1. Cl12Mg5Sn (space group #12): ML-r2SCAN+rVV10 shifted to the HSE06 gap birefringence at 589 nm 0.06
2. C4H6NaN3O6 (space group #2): ML-r2SCAN+rVV10 shifted to the HSE06 gap birefringence at 589 nm 0.4
3. CeFe2Fr2O6 (space group #166): ML-r2SCAN+U shifted to the HSE06 gap birefringence at 589 nm 0.17
4. BaO4Sb2 (space group #135): ML-r2SCAN shifted to the HSE06 gap birefringence at 589 nm 0.06
5. F5MgN2Yb (space group #5): ML-r2SCAN shifted to the HSE06 gap birefringence at 589 nm 0.10
6. strontium thioindate (space group #62): ML-r2SCAN shifted to the HSE06 gap birefringence at 589 nm 0.08
7. CaO2Se2Sm2 (space group #137): an ML model of an independent-particle absorption spectrum (r2SCAN, shifted to HSE06's gap) birefringence at 589 nm 0.10
8. As12H12U (space group #159): ML-r2SCAN shifted to the HSE06 gap birefringence at 589 nm 0.11
9. BiCaHgK2Sb (space group #9): ML-r2SCAN+rVV10 shifted to the HSE06 gap birefringence at 589 nm 0.7
10. C15H8Al3NO2 (space group #8): ML-r2SCAN+rVV10 shifted to the HSE06 gap birefringence at 589 nm 0.6
11. Rb3PO3F2 (space group P3m1): ML-r2SCAN shifted to the HSE06 gap birefringence at 589 nm 0.010
12. Cs2CdTe4RhAu (space group Cmme): ML-r2SCAN+rVV10 shifted to the HSE06 gap birefringence at 589 nm 0.8